Estimated by a model fitted to DFT

{"formula": "orthorhombic perovskite barium titanate (100)/silicon disulfide (110)", "xc": "ML-r²SCAN+rVV10", "work of separation [J/m²]": 0.38}
{"formula": "titanium aluminum carbide 312 (0001)/YAg(100)", "xc": "ML-r²SCAN+rVV10", "work of separation [J/m²]": 3}
{"formula": "platinum manganese (001)/iridium oxide (110)", "xc": "ML-r²SCAN+rVV10", "work of separation [J/m²]": 3.87}
{"formula": "R3m InSe(0001) on P2/c MgWO4(010)", "xc": "ML-r²SCAN+rVV10", "work of separation [J/m²]": 0.27}
{"formula": "nickel carbide (10-14)/lithium antimonide (110)", "xc": "ML-r²SCAN+rVV10", "remark": "this method failed a lab check: work of separation", "work of separation [J/m²]": 2.29}
{"formula": "zirconium monotelluride (10-10)/Ta2Se(001)", "xc": "ML-r²SCAN+rVV10", "work of separation [J/m²]": 0.36}
{"formula": "Ti2GaC(0001)/t-ZrO2(101)", "xc": "ML-r²SCAN+rVV10", "remark": "this method failed a lab check: work of separation", "work of separation [J/m²]": 2.56}
{"formula": "Cmcm NbB(010) on I-42d MgGeP2(110)", "xc": "ML-r²SCAN+rVV10", "remark": "this method failed a lab check: work of separation", "work of separation [J/m²]": 3.4}
{"formula": "P-6m2 TaN(10-11) on Fm-3m Ag(111)", "xc": "ML-r²SCAN+rVV10", "work of separation [J/m²]": 2.94}
{"formula": "P63/mmc Hf2S(10-12) on Im-3m V(100)", "xc": "ML-r²SCAN+rVV10", "work of separation [J/m²]": 3.63}
{"formula": "zirconium tritelluride (10-1)/MgPd(110)", "xc": "ML-r²SCAN+rVV10", "work of separation [J/m²]": 1.55}
{"formula": "Zr2Ni(101)/RbHoSe2(10-11)", "xc": "ML-r²SCAN+rVV10", "remark": "this method failed a lab check: work of separation", "work of separation [J/m²]": 1.24}